Surrogate-model predictions

Formula; Theory; Remark; Work of separation [J/m²]
LuS (100) (Fm3̄m) covered by Li (100) (Im3̄m); ML-predicted r²SCAN+rVV10; -; 0.88
Pt (001)/Co2Si-structured Ni₂Si (100) interface; ML-predicted r²SCAN+rVV10; this method has passed no lab check, and failed one on pairs that react; 4.13
Mo (110) (Im3̄m) covered by Nb₃Pt (100) (Pm3̄n); ML-predicted r²SCAN+rVV10; -; 5.01
SiO₂ (100) (I4̄2d) covered by V₂C (110) (Pbcn); ML-predicted r²SCAN+rVV10; this method failed a lab check: work of separation; 3.28
KErS₂ (0001) (R3̄m) covered by NaLuS₂ (0001) (R3̄m); ML-predicted r²SCAN+rVV10; -; 1.34
ScAlN₂ (100) (Pmc2₁) [wurtzite (11-20)] covered by TaN (112̄0) (P6̄m2); ML-predicted r²SCAN+rVV10; this method failed a lab check: work of separation; 2.73
Tl₂PtCl₆ (111) (Fm3̄m) covered by NiMnSb (111) (F4̄3m); ML-predicted r²SCAN+rVV10; this method failed a lab check: work of separation; 1.67
P63/mmc LiO(0001) on C2/c CaGa4O7(100); ML-predicted r²SCAN+rVV10; -; 1.26
ScAl₃ (100) (Pm3̄m) covered by PdAs₂ (100) (Pa3̄); ML-predicted r²SCAN+rVV10; -; 2.21
InGaO₃ (101̄0) (P6₃/mmc) covered by PtIn₂ (111) (Fm3̄m); ML-predicted r²SCAN+rVV10; this method failed a lab check: work of separation; 1.11
Cu₂ZnGeS₄ (110) (I4̄2m) covered by Bi₄Se₃ (0001) (R3̄m); ML-predicted r²SCAN+rVV10; this method failed a lab check: work of separation; 0.37
InGaAs₂ (100) (P4̄m2) [zincblende (110)] covered by Ni₃P (100) (I4̄); ML-predicted r²SCAN+rVV10; this method failed a lab check: work of separation; 1.83
Os (0001)/Al₂O₃ (100) (β-gallia type) interface; ML-predicted r²SCAN+rVV10; this method failed a lab check: a work of adhesion's change between two substrates; 0.72
YbPd (111) (Pm3̄m) covered by Ti₂InN (0001) (P6₃/mmc); ML-predicted r²SCAN+rVV10; -; 3.51
Pnma NdBO3(101) on F-43m BeS(100); ML-predicted r²SCAN+rVV10; -; 1.48
P42/mnm MoO2(001) on P6/mmm YCo5(10-10); ML-predicted r²SCAN+rVV10; -; 2.72
MoP (101̄1) (P6̄m2) covered by Cu₃Al (100) (Pmmn); ML-predicted r²SCAN+rVV10; -; 3.21
Ba (110)/O-terminated delafossite-structured PdCoO₂ (0001) interface; ML-predicted r²SCAN+rVV10; this method has passed no lab check, and failed one on pairs that react; 4.37
P42/mnm MnF2(100) on I4/mmm RbAgO(110); ML-predicted r²SCAN+rVV10; -; 0.49
Ru(0001) on Sr-ended SrMoO3(001) (cubic perovskite structure); ML-predicted r²SCAN+rVV10; this method has passed no lab check, and failed one on pairs that react; 1.41
C (0001) (P6₃/mmc) covered by W (110) (Pm3̄n); ML-predicted r²SCAN+rVV10; -; 0.93
P63/mcm Y5Ge3(10-10) on Fm-3m KCl(100); ML-predicted r²SCAN+rVV10; this method failed a lab check: work of separation; 0.57
Sb (011̄5) (R3̄m) covered by TiRu (111) (Pm3̄m); ML-predicted r²SCAN+rVV10; -; 3.67
Ta₂C (011̄1) (P3̄m1) covered by LiGa (111) (Fd3̄m); ML-predicted r²SCAN+rVV10; -; 2
Ta₂GaC (0001) (P6₃/mmc) covered by Mo₂N (101) (I4₁/amd); ML-predicted r²SCAN+rVV10; -; 4.83
NiGe (001) (Pnma) covered by TiSi₂ (010) (Cmcm); ML-predicted r²SCAN+rVV10; -; 2.9
P-62m Pd2Ge(10-10) on I-42d CuGaSe2(110); ML-predicted r²SCAN+rVV10; this method failed a lab check: work of separation; 1.29
P63/mmc Sr(10-10) on P4/mmm Ca3BN3(110); ML-predicted r²SCAN+rVV10; this method failed a lab check: work of separation; 0.76
F-43m CdS(110) on Pa-3 PtAs2(110); ML-predicted r²SCAN+rVV10; -; 1.13
P-6m2 WN(0001) on C2/c YNbO4(22-1); ML-predicted r²SCAN+rVV10; this method failed a lab check: work of separation; 2.06
PrOI (001) (P4/nmm) covered by LiZn (100) (Fd3̄m); ML-predicted r²SCAN+rVV10; this method failed a lab check: work of separation; 0.29
Ti₂InN (0001) (P6₃/mmc) covered by Co (101̄0) (P6₃/mmc); ML-predicted r²SCAN+rVV10; -; 4.92